Surrogate-model predictions

When the Sb_{Sc}–Sc_{O} center in C-type scandium oxide is calculated with ML-HSE, the binding energy of the complex (Sb_{Sc}^{×} + Sc_{O}^{×} ⇌ (Sb_{Sc}–Sc_{O})^{×}, positive = bound) is 2.18 eV.